Q: What does ML-r2SCAN+rVV10 give for C20H26N4 (P-1)?
A: The DOS effective mass m*_DOS (holes) is 8.1 m_0.